Estimates for ideal, clean interfaces

| formula | functional | remark | work of separation [J/m²] |
|---|---|---|---|
| Bi(0001) on Na2O(110) (antifluorite structure) | ML-predicted r2SCAN+rVV10 | this method failed a lab check: a work of adhesion's change between two substrates | 0.5 |